Estimates, from a fitted model

Columns: ML-estimated bandgap [eV]; ML-estimated thermal conductivity k [W/(m K)]; ML-estimated formation energy [eV/atom]
Cs0.4Rb0.6ClO4 (F-43m, no. 216) is 7.69, 1.15, -0.73
Al0.9Ga0.1As0.6Sb0.4 is 1.62, 10.7, -0.43
CeSe3Sm is 1.07, 0.94, -2.15
AgLaMgTe3 (Cmcm, no. 63) is 1.54, 0.85, -1.12
S0.97O0.03 is 2.70, 1.82, -0.05
In4SiC4 is 1.37, 6.9, 0.40
TbAl3As4 is 1.40, 4.44, -0.80
Cr2NiRbS6Yb is 0.86, 1.46, -1.19
Mn0.69Zn0.31SiN2 is 3.71, 7.8, -1.02
Cr2KO7Rb is 2.34, 1.35, -1.93
Cu0.55Ag0.32Li0.08AlTe2 is 2.05, 1.62, -0.48
CaCuOSe is 1.17, 4.54, -1.61
Cs3Sb1.36Bi0.64Br9 is 2.41, 0.257, -1.31
O2SeY2 is 3.69, 8.2, -3.57
Zn0.93Hg0.07Se is 2.16, 3.91, -0.80
Zn1.002Te0.2425Se0.7275Sb0.028 is 2.18, 5.3, -0.77
EuKS4Sn is 1.51, 1.27, -1.35
HLiO4Se is 5.14, 1.77, -1.27
F2P2S3Zn (Pnma, no. 62) is 3.20, 1.91, -1.11
Cu0.27Zn0.73Cr2S4 is 1.43, 3.01, -0.91
AuCuGeHgSe4 (I-4, no. 82) is 0.62, 0.81, -0.24
FeInO9Se3 is 2.83, 2.33, -1.21
Eu2O11Sr2Ti2Zn2 is 3.13, 2.74, -3.12
EuK2O2 is 1.86, 2.62, -2.16
Ge0.12TePb0.88 is 0.29, 1.36, -0.34
Ca0.85Mn0.15Sc2O4 is 4.36, 4.27, -3.70
CuO0.94Te0.06 is 1.48, 3.14, -0.77
AgAl0.32Ga0.68O2 is 2.62, 5.2, -1.71
Sr0.9Ba0.1CdSiS4 is 3.56, 0.98, -1.33
In2Na2Se6Si is 2.64, 0.94, -0.86
BGdS3 is 2.84, 1.83, -1.45
O2RbTb is 5.03, 3.23, -2.99